Approximate values from a learned model (not calculations):

γ-U, dilute Ba solute
functional: ML-r²SCAN
solution energy relative to the elemental solute: 2.81 eV